Machine-learning estimates, not calculations

zircon-type hafnium silicate (space group I41/amd), migration of the manganese interstitial, 2+ charge state by estimated DFT-r2SCAN => migration barrier 0.43 eV
ZnTe (space group F-43m), As migration by the interstitial mechanism, zinc-blende, charge +3 by ML-estimated DFT-HSE06 => migration barrier 1.06 eV
bixbyite indium oxide (space group Ia-3), migration of the arsenic interstitial, 1+ charge state by ML-estimated DFT-r2SCAN => migration barrier 1.08 eV
monoclinic hafnium oxide (space group P21/c), diffusion of hafnium-site barium via hafnium vacancies, 6- charge state by estimated DFT-r2SCAN => migration barrier 3.22 eV
tetragonal zirconia (space group P42/nmc), migration of the cobalt interstitial, 2+ charge state by ML-predicted DFT-HSE06 => migration barrier 2.25 eV
bixbyite scandium oxide (space group Ia-3), migration of the fluorine interstitial, 1+ charge state by ML-predicted DFT-r2SCAN => migration barrier 2.27 eV
rock-salt zirconium nitride (space group Fm-3m), diffusion of nitrogen-site chromium via nitrogen vacancies by estimated DFT-r2SCAN => migration barrier 4.26 eV
hexagonal lanthanum oxide (space group P-3m1), migration of the yttrium interstitial, 3+ charge state by ML-DFT-HSE06 => migration barrier 1.59 eV